Estimates, from a fitted model

For each compound: ML-estimated band gap [eV]; ML-estimated maximum zone-centre phonon frequency [cm⁻¹]
BaTl2Se2 = 1.61 142
Ni0.28Zn0.72GeN2 = 2.84 827
CdGaAlS4 = 3.70 436
RbScO0.16S1.84 = 3.03 402
Ca0.96Ba0.04GaAlSe4 = 3.19 386
Cs5SnAsSe6 = 1.95 263
Sr2Ti2MnO7 = 2.44 773
Cs0.7Rb0.3NbSe2O7 = 3.95 930